# Neural-network predictions for materials that may not exist (not first-principles results)

| formula | symmetry | functional | remark | ω_max(Γ) [cm-1] |
|---|---|---|---|---|
| GeSe3Sn2 | R3m, No. 160 | ML-r2SCAN+rVV10 | without LO-TO splitting | 173 |
| OSiSr3 | Imma, No. 74 | ML-r2SCAN+rVV10 | without LO-TO splitting | 364 |